Estimated by a model fitted to DFT

compound & symmetry & case & functional & remark & result \\
\hline
rhombohedral perovskite LaAlO$_3$ & - & Ge$_{\mathrm{La}}$–Si$_{\mathrm{Al}}$ complex & ML-predicted HSE06 hybrid DFT & shallow levels aren't counted & (0/2+) transition level above the valence band 3.44 eV \\
ordered Hf$_{0.5}$Zr$_{0.5}$O$_2$ & Pc & W$_{\mathrm{Hf}}$–K$_{\mathrm{i}}$ complex, ordered alloy phase & ML-HSE06 hybrid DFT & shallow levels aren't counted & (2+/3+) triple donor level above the valence band 2.98 eV \\
BN & F-43m & Sc on B's site next to Si on B's site & ML-HSE06 hybrid DFT & shallow levels aren't counted & (-/+) transition level above the valence band 5.24 eV \\
anatase (TiO$_2$) & - & F$_{\mathrm{O}}$–Cl$_{\mathrm{i}}$ complex & ML-predicted HSE06 hybrid DFT & shallow levels aren't counted & (+/2+) double donor level above the valence band 2.61 eV \\
corundum (Al$_2$O$_3$) & - & Si$_{\mathrm{Al}}$–Na$_{\mathrm{i}}$ complex & surrogate HSE06 hybrid DFT & shallow levels aren't counted & (4-/2-) transition level above the valence band 8.11 eV \\
zinc-blende CdTe & F$\bar{4}$3m & O$_{\mathrm{Te}}$–V$_{\mathrm{Cd}}$ complex & ML-HSE06 hybrid DFT & shallow levels aren't counted & (2-/0) transition level above the valence band 0.6 eV \\
InGaZnO4 & P2/m & Sn on In's site next to interstitial Ga, an ordered alloy & ML-HSE06 hybrid DFT & shallow levels aren't counted & (2+/4+) transition level above the valence band 2.02 eV \\
HfO$_2$ & Pca2$_1$ & Be$_{\mathrm{Hf}}$–Re$_{\mathrm{Hf}}$ complex & estimated HSE06 hybrid DFT & shallow levels aren't counted & (5-/4-) transition level above the valence band 5.46 eV \\
ZB GaAs & - & Cr$_{\mathrm{i}}$–Fe$_{\mathrm{i}}$ complex & estimated HSE06 hybrid DFT & shallow levels aren't counted & (0/+) donor level above the valence band 0.94 eV \\
monoclinic Ga$_2$O$_3$ & - & V$_{\mathrm{Ga}}$–O$_{\mathrm{i}}$ complex & ML-estimated HSE06 hybrid DFT & shallow levels aren't counted & (2-/-) double acceptor level above the valence band 2.46 eV \\
ceria (CeO2) & Fm-3m & C on Ce's site next to Mo on Ce's site & estimated HSE06 hybrid DFT & shallow levels aren't counted & (4+/5+) transition level above the valence band 0.21 eV \\
ZnO & - & N dopant on an O site adjacent to a K dopant on a Zn site & ML-HSE06 hybrid DFT & shallow levels aren't counted & (-/2+) transition level above the valence band 1.19 eV \\
quartz (SiO$_2$) & P3$_2$21 & Al$_{\mathrm{Si}}$–O$_{\mathrm{i}}$ complex & ML-estimated HSE06 hybrid DFT & shallow levels aren't counted & (0/+) donor level above the valence band 1.15 eV \\
diamond cubic Si & Fd$\bar{3}$m & Na$_{\mathrm{Si}}$–Fe$_{\mathrm{i}}$ complex & surrogate HSE06 hybrid DFT & shallow levels aren't counted & (0/+) donor level above the valence band 0.38 eV \\
CaF$_2$ & Fm$\bar{3}$m & W$_{\mathrm{Ca}}$–H$_{\mathrm{i}}$ complex & ML-predicted HSE06 hybrid DFT & shallow levels aren't counted & (2-/-) double acceptor level above the valence band 8.75 eV \\
monoclinic ZrO$_2$ & - & As$_{\mathrm{Zr}}$–Ta$_{\mathrm{Zr}}$ complex & ML-estimated HSE06 hybrid DFT & shallow levels aren't counted & (3-/2-) triple acceptor level above the valence band 5.06 eV \\